ML estimates for real and hypothetical materials.

Task: estimate the ML-r2SCAN result for AsLa2Rh4Sn3 (P-4m2).
Answer: elastic anisotropy (universal index) 0.194

Q: What does ML-r2SCAN+rVV10 give for a neutral Se vacancy in Ba7AgIn5Se15 (P31c)?
A: The ΔM_tot per vacancy is 0.000 μB.

Q: What does ML-r2SCAN give for CaF6H2Hf (P-4)?
A: The predicted electronic band gap Eg with SOC included is 7.22 eV.

Task: estimate the ML-r2SCAN result for B2Ga2GeRh5 (P4/mbm).
Answer: lowest principal unscreened plasma frequency 2.24 eV

Q: What does ML-r2SCAN give for Al3S15Sb4Sm3 (P21/m)?
A: The vibrational free energy F_vib at T = 298 K is -10 meV per atom.

Task: estimate the ML-r2SCAN result for GaGeP (R-3).
Answer: C11 151 GPa

Task: estimate the ML-r2SCAN+rVV10 result for Ce2NaSe4Tl (I4/mmm) (at 300 kelvin).
Answer: lattice thermal conductivity κl in the c direction 1.27 W/(m·K)

Task: estimate the ML-r2SCAN result for HfZr2TiGa2 (P4mm).
Answer: C33 211 GPa

Q: What does ML-r2SCAN give for ScGdIn4 (Immm)?
A: The CIE L* is 79.9.

Q: What does ML-r2SCAN+rVV10 give for Ag2MgSnSeS3 (Cm)?
A: The K/G is 4.03.

Task: estimate the ML-HSE06 result for Al2H18N2O12Se10 (C2).
Answer: predicted minimum vertical gap between the valence and conduction bands 3.54 eV

Q: What does ML-r2SCAN+rVV10 give for BaYSn6Bi5 (P4/nmm)?
A: The ωp,max is 4.60 eV.

Q: What does ML-r2SCAN give for Ag2InTe3 (Cc)?
A: The CIE L* is 53.7.

Task: estimate the ML-r2SCAN+rVV10 shifted to the HSE06 gap result for Ag2Ba2S5Th (C2/m).
Answer: birefringence value (Δn) at λ = 589 nm 0.120

Q: What does ML-r2SCAN give for CFe4Sn9Ti (P42/nmc)?
A: The ε2 at 2 eV excluding the intraband (Drude) term is 28.8.

Task: estimate the ML-r2SCAN result for Tm2NiAuC (P4/mmm).
Answer: best-axis ρλ 9.0 ×10⁻¹⁶ Ω m²